orthorhombic Y6Ga6PdAu2 [Fmmm, orthorhombic] by ML-r²SCAN => absorption of a small sphere in water (400 to 700 nm) 19 μm²/μm³
tetragonal La2CoPd3Al4 [P-4m2, tetragonal] by ML-r²SCAN => resistivity times mean free path 19 ×10⁻¹⁶ Ω m²